Properties predicted by machine learning (not calculations).

Within ML-r²SCAN, BeMg₂N₂ (space group C2/m, monoclinic) (at T = 300 K) is found to have a median speed (heat carriers) of 5.42 km/s. CoFe₃LiPO₈ (space group P2, monoclinic) (at T = 300 K) was studied in ML-r2SCAN+U, where its median speed (heat carriers) equals 3.36 km/s. Within ML-r2SCAN+U, Cr₂Ba₃O₆ (space group I4/mmm, tetragonal) (at T = 300 K) is found to have a median speed (heat carriers) of 2.72 km/s. Within ML-r²SCAN, yttrium oxychloride (YOCl) (space group P4/nmm, tetragonal) (at T = 300 K) is found to have a median speed (heat carriers) of 3.03 km/s. Within ML-r2SCAN+rVV10, GaMg₂AgTe₄ (space group Cm, monoclinic) (at T = 300 K) is found to have a median speed (heat carriers) of 1.46 km/s. Within ML-r2SCAN+U, NiMgP₂O₇ (space group P2₁/c, monoclinic) (at T = 300 K) is found to have a median speed (heat carriers) of 3.74 km/s. Within ML-r²SCAN, Cd₂MgRb₂CsBr₉ (space group Cc, monoclinic) (at T = 300 K) is found to have a median speed (heat carriers) of 1.25 km/s. Within ML-r²SCAN, PbZn3S4 (space group P21/c) (at 300 K) is found to have a median speed (heat carriers) of 1.61 km/s. Within ML-r²SCAN, NaUO3Cl (space group P21/m) (at 300 K) is found to have a median speed (heat carriers) of 2.02 km/s. Within ML-r2SCAN+rVV10, ScMgCsS₃ (space group Cmcm, orthorhombic) (at T = 300 K) is found to have a median speed (heat carriers) of 2.34 km/s. KNa5AlAs3 (space group P21/c) (at 300 K) was studied in ML-r²SCAN, where its median speed (heat carriers) equals 1.99 km/s. Within ML-r2SCAN+U, AlCr(BO3)2 (space group R-3) (at 300 K) is found to have a median speed (heat carriers) of 5.50 km/s.